Ba3CoIr2O9 (P-3m1) / ML-r2SCAN+U (remark: without LO-TO splitting) / highest zone-center phonon frequency: 708 cm⁻¹
non-crystalline As12Sb6Se82 / ML-r2SCAN+D3 (remark: a learned potential made the glass) / estimated gap without tail states: 1.45 eV
bixbyite lutetium sesquioxide, substitutional Zr impurity at the Lu site / ML-PBE0 (remark: further charges may be stable) / transition level above valence band (+1/0): 5.29 eV
Ni2Cu (Fd-3m, cubic) / ML-r2SCAN / estimated band gap: 0.00 eV
scandium sulphate (Sc2(SO4)3) (R-3c, rhombohedral), (10-14) facet, from the bulk band edges / ML-r2SCAN / ionization potential: 7.78 eV
Ag2CuTi2PO7 (P1, triclinic) / ML-r2SCAN+rVV10 / estimated band gap: 0.65 eV
In0.1875Ga0.8125As0.6875Sb0.3125/AlAs0.5Sb0.5 heterojunction grown on AlAs0.6875Sb0.3125(001) / ML-HSE06 with spin–orbit coupling (remark: this method failed a lab check) / electron barrier from the first layer into the second: 0.51 eV
SnHfZr (P4/nmm, tetragonal), (001) facet / ML-r2SCAN / adsorption energy of H by r2SCAN: -0.04 eV
CrAl7Th3 (P-42c, tetragonal) / ML-r2SCAN / plasma energy in r2SCAN: 2.19 eV
Na3SbO9P2 (R-3, rhombohedral) / ML-r2SCANh / estimated band gap: 5.12 eV
Sc2InGe3 (P4mm) / ML-r2SCAN / formation energy: -0.52 eV per atom
ZnScGaZrN4 (Pc) / ML-HSE06 / estimated band gap: 3.69 eV